Machine-learning estimates, not calculations

Task: estimate the estimated r²SCAN+rVV10 result for tetragonal Ba2OTe(001)/tetragonal ZrO2(001).
Answer: work of separation 0.67 J m-2

Q: What does estimated r²SCAN+rVV10 give for Fm-3m YH2(111) on P-4m2 InGaSb2(112) [zincblende (110)] (remark: this method failed a lab check: work of separation)?
A: The work of separation is 1.18 J m-2.

Task: estimate the estimated r²SCAN+rVV10 result for Sb(0001) on WSi-ended W5Si3(110) (W5Si3 structure) (remark: this method has passed no lab check, and failed one on pairs that react).
Answer: work of separation 2.21 J m-2

Task: estimate the estimated r²SCAN+rVV10 result for cubic V3Ge(110)/hexagonal WN(10-12).
Answer: work of separation 5.74 J m-2

Q: What does estimated r²SCAN+rVV10 give for P63/mmc Hf(0001) on Im-3m K(111)?
A: The work of separation is 0.97 J m-2.

Q: What does estimated r²SCAN+rVV10 give for tetragonal CoPt(101)/δ-UO3(110) (remark: this method failed a lab check: work of separation)?
A: The work of separation is 1.12 J m-2.

Task: estimate the estimated r²SCAN+rVV10 result for bcc Li(100)/cubic NaF(100) (remark: this method failed a lab check: work of separation).
Answer: work of separation 0.46 J m-2

Q: What does estimated r²SCAN+rVV10 give for Pu2C3-type Y2C3(110)/orthorhombic Ag2SeO4(011) (remark: this method failed a lab check: work of separation)?
A: The work of separation is 3.28 J m-2.

Q: What does estimated r²SCAN+rVV10 give for orthorhombic LiB3O5(100)/cubic GaSb(110)?
A: The work of separation is 0.48 J m-2.

Q: What does estimated r²SCAN+rVV10 give for hexagonal ZrB2(10-11)/B2 TiRe(111)?
A: The work of separation is 4.78 J m-2.

Q: What does estimated r²SCAN+rVV10 give for hexagonal ZrB2(10-11)/cubic NaBr(100) (remark: this method failed a lab check: work of separation)?
A: The work of separation is 0.55 J m-2.

Q: What does estimated r²SCAN+rVV10 give for TiAl(101) on top of Al-terminated Ti3AlC2(0001) (312 MAX type) (remark: this method has passed no lab check, and failed one on pairs that react)?
A: The work of separation is 3.16 J m-2.

Q: What does estimated r²SCAN+rVV10 give for Ce(001) on top of LiTaO3(10−10) (lithium niobate type) (remark: this method failed a lab check: a work of adhesion's change between two substrates)?
A: The work of separation is 1.79 J m-2.

Task: estimate the estimated r²SCAN+rVV10 result for rhombohedral Ba3As2O8(0001)/cubic PbS(100).
Answer: work of separation 0.41 J m-2

Task: estimate the estimated r²SCAN+rVV10 result for cubic LaMg2(100)/orthorhombic KO(110) (remark: this method failed a lab check: work of separation).
Answer: work of separation 1.55 J m-2

Task: estimate the estimated r²SCAN+rVV10 result for rhombohedral TlSbTe2(10-14)/hexagonal BaAgP(10-10).
Answer: work of separation 0.89 J m-2